Surrogate-model predictions

| Formula | Theory | Remark | Work of separation [J m-2] |
|---|---|---|---|
| tetragonal PaAs2 (001)/trigonal La2O3 (0001) stack | estimated r2SCAN+rVV10 | this method failed a lab check: work of separation | 1.45 |
| Fm-3m TiC(100) on Cmcm TaB(001) | estimated r2SCAN+rVV10 | - | 3.75 |
| cubic TiC (100)/cubic CaSe (100) stack | estimated r2SCAN+rVV10 | this method failed a lab check: work of separation | 0.57 |
| tetragonal SrGa4 (112)/cubic YMg (100) stack | estimated r2SCAN+rVV10 | - | 2.13 |